Rough figures, taken from calculations and perturbed at random

compound	case	theory	remark	binding energy of the pair in charge state +1 [eV]
monoclinic HfO2	F_O-S_O pair	approximate HSE06	a level of F_O–S_O may be missing	0.41